Machine-learning estimates, not calculations

- diamond cubic Si, Ge_Si-Pt_Si complex: estimated HSE06 (remark: shallow levels aren't counted) E(+1/0) − E_VBM 0.34 eV
- cubic BN, interstitially diffusing Cr [+2]: ML-r2SCAN diffusion barrier 2.4 eV
- theta-Al2O3, Cu interstitial paired with a H atom at an interstitial site: estimated HSE06 neutral binding energy 4.12 eV
- monoclinic HfO2, W_Hf substitution beside Be in place of one Hf atom: ML-HSE06 (remark: shallow levels aren't counted) CBM-referenced depth of ε(-1/-2) 1.61 eV
- tetragonal rutile SnO2, nearest-neighbor pair of a lithium interstitial and rhenium replacing a tin atom: ML-predicted HSE06 (remark: shallow levels aren't counted) +4/+3 ionization level above the VBM 1.36 eV
- 2H-MoS2 in P63/mmc, complex of a Be_Mo substitution and a Ti_Mo substitution: surrogate HSE06 binding energy (positive if they attract) (Be_Mo(-1) + Ti_Mo(-1) → Be_Mo–Ti_Mo(-2)) 0.33 eV
- WC-type TaN, Cr_N–V_N complex: estimated r2SCAN hopping barrier for long-range diffusion 4.74 eV
- zinc-blende GaAs in F-43m, Ta in place of one Ga atom beside Se in place of one As atom: estimated HSE06 pair binding energy for a Fermi level at the conduction band's bottom 0.33 eV